Formula  Functional  Remark  Result
F-43m ZnTe(100) on F-43m ZnSe(110)  ML-r2SCAN+rVV10  this method failed a lab check  interfacial work of separation 0.39 J m⁻²
Re₃Ta/a-ZrO₂ stack  ML-DFT-r2SCAN  a learned potential made the glass  unrelaxed work of adhesion 3.35 J m⁻²